Estimated by a model fitted to DFT

4H-SiC (P63mc), In on Si's site next to Sb on Si's site
functional: surrogate HSE
binding energy of the complex for Fermi level in the middle of the gap (positive = bound): 0.3 eV